Surrogate-model predictions for known or invented materials (not first-principles results).

silicon titanium scandium oxide glass (Ti/(Si+Ti+Sc) = 0.37, Sc/(Si+Ti+Sc) = 0.12) by ML-r2SCAN (remark: a learned potential made the glass) -> ΔE_form -3.02 eV per atom